Within ML-r²SCAN, an amorphous SiO$_2$/HfO$_2$ gate stack with 75% Y–25% Pb oxide dipole layer (remark: a learned potential made the glass; this method failed a lab check; the HfO2 is largely crystalline) is found to have a ΔVt of -0.564 V.